Surrogate-model predictions for known or invented materials (not simulated directly):

When AgCo<sub>5</sub>Si<sub>8</sub> (space group F-43m, no. 216) is calculated with ML-r²SCAN, the ε<sub>2</sub> at 1.25 eV excluding the intraband (Drude) term is 18.4.
We ran ML-r²SCAN on CaAl<sub>2</sub> (space group I4<sub>1</sub>/amd, no. 141) and found that its ε<sub>2</sub> at 1.25 eV excluding the intraband (Drude) term is 29.3.
When CaZr<sub>2</sub>Zn<sub>9</sub> (space group R-3m, no. 166) is calculated with ML-r²SCAN, the ε<sub>2</sub> at 1.25 eV excluding the intraband (Drude) term is 27.0.
We ran ML-r²SCAN on Ca<sub>2</sub>PdFe<sub>7</sub> (space group P-4m2, no. 115) and found that its ε<sub>2</sub> at 1.25 eV excluding the intraband (Drude) term is 25.9.